Surrogate-model predictions

* Im-3m Nb (110)/P21/c TlAsS2 (001) interface: ML-estimated r2SCAN+rVV10 (remark: this method failed a lab check: work of separation) work of separation 3.3 J/m²
* Cmcm BaPd(010) on Im-3m Fe(110): ML-estimated r2SCAN+rVV10 work of separation 1.4 J/m²
* C2/m Ni3Sn4 (001)/Im-3m W (100) interface: ML-estimated r2SCAN+rVV10 work of separation 3.6 J/m²
* P-6m2 WC (10-10)/F-43m InP (111)A interface: ML-estimated r2SCAN+rVV10 (remark: this method failed a lab check: work of separation) work of separation 2 J/m²
* R-3m PtTe (0001)/P63/mmc AuSn (10-10) interface: ML-estimated r2SCAN+rVV10 work of separation 0.7 J/m²
* Pm-3m PdCu3 (111)/Fm-3m Co (100) interface: ML-estimated r2SCAN+rVV10 work of separation 3.5 J/m²
* Fm-3m Fe3Al(100) on Cmcm ScGe(010): ML-estimated r2SCAN+rVV10 work of separation 2.6 J/m²
* Pm-3m YPt3(100) on P-4m2 InGaP2(100) [zincblende (110)]: ML-estimated r2SCAN+rVV10 (remark: this method failed a lab check: work of separation) work of separation 3.4 J/m²
* P-62m TaN (11-20)/P-3m1 BaMg2Bi2 (10-11) interface: ML-estimated r2SCAN+rVV10 (remark: this method failed a lab check: work of separation) work of separation 1.1 J/m²
* Fd-3m LaRh2 (100)/F-43m AlSb (100) interface: ML-estimated r2SCAN+rVV10 (remark: this method failed a lab check: work of separation) work of separation 2.7 J/m²
* Hf (0001)–YF3 (001) interface: ML-estimated r2SCAN+rVV10 (remark: this method failed a lab check: a work of adhesion's change between two substrates) work of separation 1.4 J/m²
* Pm-3m SrTiO3 (100)/P4/nmm SmSF (001) interface: ML-estimated r2SCAN+rVV10 work of separation 1 J/m²